Estimates, from a fitted model

# ML-estimated lattice constant a [ångströms]; ML-estimated bulk modulus [GPa]; ML-estimated Debye θ [kelvins]; ML-estimated thermal conductivity [W/(m K)]; ML-estimated energy of formation [eV atom⁻¹]
Yb2LaGe2 (space group P-3m1, no. 164) = 5.104 57 218 1.5 -0.9
CsTa0.36Nb0.64O3 (space group Pm-3m, no. 221) = 4.598 89 337 2.6 -2.8
Ge6Mn6S (space group P6/mmm, no. 191) = 5.209 117 436 4.0 -0.24
LiGe4Au3 (space group P6_3mc, no. 186) = 5.466 84 186 22 -0.13
Mg6La2Ge3 (space group P-62m, no. 189) = 7.04 55 352 2.2 -0.51
Ag3Ge5As6 (space group I-43m, no. 217) = 9.39 64 245 1.6 -0.04
Ba0.9Sr0.1P2Ir2 (space group P3_221, no. 154) = 5.457 106 268 4.8 -0.9
SrFe3C4O12 (space group R32, no. 155) = 7.47 103 467 2.4 -1.8
LiTe2Bi (space group Fm-3m, no. 225) = 5.387 31.0 176 0.71 -0.54
NiNd2CaO5 (space group P4/mbm, no. 127) = 5.956 132 397 2.6 -3.0
V3Mn3Sr4O15 (space group P6_3/m, no. 176) = 7.82 93 421 2.3 -2.8
NiNb2Mn3O9 (space group P3c1, no. 158) = 5.351 157 472 2.5 -2.4
LuAg0.92Au0.08Ge (space group P-62m) = 7.45 102 289 1.8 -0.63
Ta3NaBa4O12 (space group P6_3mc, no. 186) = 5.937 123 372 1.6 -3.2
Bi2K3Br9 (space group P6_3/mmc, no. 194) = 7.68 13.7 131 0.33 -1.3
V6ErGe6 (space group P6/mmm, no. 191) = 5.241 152 509 5.2 -0.45
CrMnFeGe (space group Fm-3m, no. 225) = 5.798 142 415 7.7 -0.13
Cu0.08Ag0.02HfSe2 (space group P-3m1, no. 164) = 3.881 41.8 191 2.6 -1.4
Ba2SrMoO6 (space group I4/m) = 6.299 107 314 1.6 -2.9
Ba8Cu5.06Si7.43P0.03Ge32.76Sn0.6 (space group Pm-3n, no. 223) = 11.08 66 275 7.9 -0.31
NiBa2SO6 (space group R-3m, no. 166) = 5.879 78 356 2.5 -2.4
IrCoCa (space group P6_3/mmc, no. 194) = 5.746 131 261 14 -0.25
Al3Sc0.61Hf0.39 (space group Pm-3m, no. 221) = 4.156 94 525 54 -0.47
Ca5ZnIn3 (space group P63/mcm) = 9.50 35.5 238 10 -0.44
CsB5H5 (space group P6_422, no. 181) = 9.81 14.2 249 2.3 -0.37
Pd0.98TeAs0.02 (space group P6_3/mmc, no. 194) = 4.409 94 208 14 -0.41
Ca0.964Hf0.144Fe1.222P (space group F-43m, no. 216) = 7.51 89 378 3.1 -0.8
K3Sb0.7As0.3S3 (space group R3c, no. 161) = 11.94 17.6 195 0.8 -1.1
Tl3MnBr5 (space group I4/mcm, no. 140) = 8.72 19.0 116 0.38 -1.0
Y3Ni0.5Sn0.03Ge0.97S7 (space group P6_3, no. 173) = 9.83 70 327 1.3 -1.7
Yb6Ti3.4Sc0.6Al43 (space group P6_3/mcm, no. 193) = 11.49 88 420 15 -0.29
Ir0.92Cu0.08O2 (space group P42/mnm) = 4.867 282 420 62 -0.8